Properties predicted by machine learning (not first-principles results):

[ML-r2SCAN] intermetallic Nb5Co3 (space group P63/mcm): N(EF) = 0.88 per eV per atom
[ML-r2SCAN] PrSi (space group Pm-3m): N(EF) = 0.487 per eV per atom
[ML-r2SCAN] CuPtCdS4 (space group Imma): N(EF) = 0.423 per eV per atom
[ML-r2SCAN] intermetallic MgNi2Pt9 (space group P4/mmm): N(EF) = 1.06 per eV per atom